{"compound": "RhSr₂As", "space_group": "P4/mmm", "method": "ML-r2SCAN+rVV10", "mean interband ε2 from 800 to 2500 nm": 12.1}
{"compound": "Ce₂N₂S", "space_group": "P-3m1", "method": "ML-DFT (r2SCAN)", "vibrational free energy (50 K) [meV/atom]": 48.7}
{"compound": "Al₃Zn₃Ag", "space_group": "P6₃/m", "method": "ML-DFT (r2SCAN)", "interband ε2 (0.5 eV)": 238}
{"compound": "Co6IrRu3Rh2", "space_group": "P-6m2", "method": "ML-DFT (r2SCAN)", "lead of parallel spins over the best other order [meV per magnetic atom]": -5}
{"compound": "BiB₃O₆", "space_group": "C2", "method": "ML-r2SCAN shifted to the HSE06 gap", "direct absorption at 589 nm [per μm]": 0.0}
{"compound": "Sc₂SiTe₁₀", "space_group": "P2₁2₁2", "method": "ML-r2SCAN+rVV10 shifted to the HSE06 gap", "efficiency of an ideal solar cell 0.5 μm thick by direct absorption [%]": 25.9}
{"compound": "Ni₂Lu₂O₇", "space_group": "C2/m", "method": "ML-r2SCAN+rVV10 shifted to the HSE06 gap", "Abbe number": 5.47}
{"compound": "Al₂PdSr₂", "space_group": "C2/m", "method": "ML-DFT (r2SCAN)", "interband ε2 (0.5 eV)": 63}
{"compound": "CdZn₂S₃", "space_group": "Fdd2", "method": "ML-DFT (r2SCAN)", "largest longitudinal d [pC/N]": 3.1}
{"compound": "B₂InRuO₄", "space_group": "P-4m2", "method": "ML-DFT (r2SCAN)", "size of the spin polarisation at Fermi level [%]": 7.4}
{"compound": "RhErSi", "space_group": "Pnma", "method": "ML-DFT (r2SCAN)", "elastic constant (C13) [GPa]": 99}
{"compound": "GaAlGdBO₆", "space_group": "P-1", "method": "ML-DFT (r2SCAN)", "distance to the next valence band [eV]": 0.016}